ZrCo4Si (Im-3) by ML-r2SCAN => rigidity modulus 76 GPa
triclinic C10H10BrNO3S (100) (P-1, triclinic), from the bulk band edges by ML-r2SCAN => valence band maximum below the vacuum level 5.7 eV
triclinic InZnZr4 (P1, triclinic) by ML-r2SCAN => rigidity modulus 43 GPa
orthorhombic AlGaSr2Se5 (Cmc21, orthorhombic), zinc-for-gallium substitution by ML-HSE06 (remark: further charges may be stable) => (0/1-) level relative to the valence band maximum 0.3 eV
orthorhombic Ti3S4 (Cmmm, orthorhombic) by ML-r2SCAN => rigidity modulus 66 GPa
HfSiO4(101) with a TiAl(101) overlayer by ML-r²SCAN+rVV10 (remark: this method failed a lab check) => interfacial work of separation 1.6 J/m^2
monoclinic MnMgY2O6 (010) (P21/c, monoclinic), from the bulk band edges by ML-r²SCAN+U => valence band maximum below the vacuum level 6.8 eV
non-crystalline (Zr0.67Si0.26Hf0.07)O2 by ML-r²SCAN+rVV10 (remark: a learned potential made the glass) => formation energy -3.5 eV/atom